Rough figures, taken from calculations and perturbed at random

We ran approximate HSE06 hybrid DFT on the Y-N pair (Y(Hf)–N(O)) in ZrHfO4 (Pc) (alloy with ordered site occupancy) (remark: N_O–Y_Hf(+1) is lower with its parts further apart) and found that its transition level below conduction band (+1/0) is 4.17 eV. When La on Hf's site next to Sc on Hf's site in monoclinic HfO2 (P21/c) is calculated with approximate HSE06 hybrid DFT (remark: the host may rearrange around La_Hf–Sc_Hf(+1); a lower state of La_Hf–Sc_Hf(+1) may be missing; the host may rearrange around La_Hf(+1)), the binding energy (positive if they attract) (La_Hf(+1) + Sc_Hf(0) → La_Hf–Sc_Hf(+1)) is 1.29 eV.